ML-DFT (r2SCAN) predicts that the a-Al2O3/crystalline Mo3AlC4 interface, with 4.5 O/nm² at the interface (remark: a learned potential made the glass; this method failed a lab check) has an effective work function of 4.30 eV. ML-DFT (r2SCAN) predicts that crystalline Ti3ZrC4 on amorphous ZrO2 with 7 O/nm² between them (remark: a learned potential made the glass; this method failed a lab check) has an effective work function of 3.74 eV. ML-DFT (r2SCAN) gives crystalline Fe3Ir on amorphous HfO2 with 2 O/nm² between them (remark: a learned potential made the glass; this method failed a lab check) an effective work function of 4.76 eV. ML-DFT (r2SCAN) gives the a-HfO2/PtMo interface (remark: a learned potential made the glass; this method failed a lab check) an effective work function of 4.34 eV. ML-DFT (r2SCAN) gives the a-SiO2/LuMo interface (remark: a learned potential made the glass; this method failed a lab check) an effective work function of 3.32 eV. ML-DFT (r2SCAN) gives the a-SiO2/Co3Ta interface (remark: a learned potential made the glass; this method failed a lab check) an effective work function of 4.19 eV. ML-DFT (r2SCAN) gives the a-Al2O3/largely disordered AgAl interface (remark: a learned potential made the glass; this method failed a lab check) an effective work function of 3.74 eV. ML-DFT (r2SCAN) gives the a-ZrO2/RuTi interface, with 4.5 O/nm² at the interface (remark: a learned potential made the glass; this method failed a lab check) an effective work function of 3.94 eV.